Estimates from a network trained on simulations for known or invented materials (not first-principles results):

We ran ML-G0W0 with spin-orbit coupling on HfTiZrO6 in No. 33 and found that its estimated E_gap is 5.3 eV.
We ran ML-HSE06 on K3Sr2Si3H13 in No. 11 and found that its estimated E_gap is 2.8 eV.
When Ba2WSO3 in No. 36 is calculated with ML-HSE06, the estimated E_gap is 1.0 eV.
We ran ML-HSE06 on Li3CeGeAs3 in No. 99 and found that its estimated E_gap is 0.0 eV.
We ran ML-HSE06 on Li3Mn2Si2AgTe8 in No. 2 and found that its estimated E_gap is 1.9 eV.
We ran ML-HSE06 on C15H14F2O3Te in No. 2 and found that its estimated E_gap is 3.9 eV.
We ran ML-HSE06 on Cu2Ag4Te3I8Br6 in No. 148 and found that its estimated E_gap is 1.8 eV.
We ran ML-HSE06 on MgZrN2 in No. 166 and found that its estimated E_gap is 2.1 eV.